Rough figures, taken from calculations and perturbed at random

crystal  space group  system  method  remark  result
wurtzite GaN  P63mc  lithium-scandium pair (Li_i–Sc_Ga)  approximate HSE06  -  Eb (energy cost of separating the pair) for Fermi energy at the conduction band edge 0.16 eV
zinc-blende SiGe  -  gallium-arsenic pair (Ga_Si–As_Si), an ordered alloy  approximate HSE06  As_Si–Ga_Si(0) can rearrange into a lower defect  Eb (energy cost of separating the pair) for Fermi energy at mid-gap 0.57 eV